{"formula": "NPO5", "sg": "P212121", "xc": "ML-r2SCAN+rVV10", "static dielectric constant": 5.5}
{"formula": "F-43m AlAs(110) on P4/nmm SnO(001)", "xc": "ML-r2SCAN+rVV10 with HSE06 band edges", "valence offset (film less substrate) [eV]": -0.5}